# Machine-learning estimates for materials that may not exist (not calculations)

Calculations on Br_S in platinum disulfide in R-3m, No. 166 with ML-HSE06 (remark: further charges may be stable) yield a transition level above valence band (+1/0) of 1.32 eV.
With an ML model of a dielectric-dependent hybrid + SOC, we obtain for the Pb0.5Ba0.5ZrO3/Pb0.5Ba0.5HfO3 heterojunction, pseudomorphic on BaSnO3(001) (remark: this method failed a lab check) an electron barrier from the first layer into the second of -0.04 eV.
With ML-r2SCAN+rVV10 with HSE06 band edges, we obtain for the Pd (001)/B-type pentoxide-type Nb2O5 (111) interface an electron barrier of 0.92 eV.
Calculations on FeVHf2 in Fm-3m, No. 225 with ML-r2SCAN yield a formation energy of -0.06 eV/atom.
Calculations on amorphous Al42Y23Zr19Hf16 oxide with ML-r2SCAN+rVV10 (remark: a learned potential made the glass) yield a Young's modulus of 137 GPa.
With ML-r2SCAN with HSE06 band edges, we obtain for Sb_Sn in Sn2PtFeTa2 in I-42d, No. 122 (remark: further charges may be stable) a transition level above valence band (0/-1) of 1.52 eV.
With ML-r2SCAN, we obtain for Nb8Ni2O11 in Pmm2, No. 25 an estimated band gap of 0.00 eV.
With ML-r2SCAN+U, we obtain for NiBe23O24 in P3m1, No. 156 an estimated band gap of 3.10 eV.
Calculations on glassy Ge14Se21Si3Te62 with ML-r2SCAN with HSE06's shift (remark: a learned potential made the glass; this method failed a lab check) yield an estimated Tauc gap of 0.76 eV.
With ML-r2SCAN, we obtain for a single sodium impurity atom in nickel in P6/mmm, No. 191 a heat of solution from its element of 1.91 eV.
With an ML model of a dielectric-dependent hybrid + SOC, we obtain for the SrTi0.5Hf0.5O3/Pb0.5Sr0.5TiO3 heterojunction, pseudomorphic on SrSnO3(001) (remark: this method failed a lab check) an electron barrier from the first layer into the second of -0.92 eV.
Calculations on the (101) surface of Ra3Y2O6 in I4/mmm with ML-RPBE yield an adsorption energy of O by RPBE of 1.40 eV.
Calculations on the c-BN (001)–Zr5Ge3 interface with ML-r2SCAN yield an interface energy of 3.32 J/m².
With ML-r2SCAN+rVV10 with HSE06 band edges, we obtain for the V (110)/SnO2-terminated cubic perovskite-type BaSnO3 (001) interface an electron barrier of -0.72 eV.
With ML-r2SCAN+D3, we obtain for glassy Ge24S18Si9Te49 (remark: a learned potential made the glass) a formation energy of -0.09 eV/atom.
With ML-r2SCAN, we obtain for V3Ti4SbO18 in P1, No. 1 (at 300 kelvin) an isotopically pure lattice thermal conductivity of 3.15 W/(m K).